Neural-network predictions (not first-principles results).

According to ML-r2SCAN+rVV10, C16H15BrN2O2 (space group No. 9) has a mh* of 9.9 mₑ.
At the ML-r2SCAN+rVV10 level, Rb4Cd3Br10 (space group No. 139) shows a mh* of 1.55 mₑ.
According to ML-r2SCAN+rVV10, Pb4Te2SeS (space group No. 10) has a mh* of 0.133 mₑ.
At the ML-r2SCAN+U level, KFe(NO3)(AsO4) (space group P-1) shows a mh* of 13.1 mₑ.
At the ML-r2SCAN meta-GGA level, AcZn2TaN4 (space group No. 31) shows a mh* of 1.36 mₑ.
According to ML-r2SCAN+rVV10, NaCr3Se3 (space group No. 176) has a mh* of 6.0 mₑ.
According to ML-r2SCAN+U, LaScCr8Bi6O24 (space group No. 12) has a mh* of 4.9 mₑ.
According to ML-r2SCAN meta-GGA, TlCoRhSe3 (space group No. 11) has a mh* of 1.78 mₑ.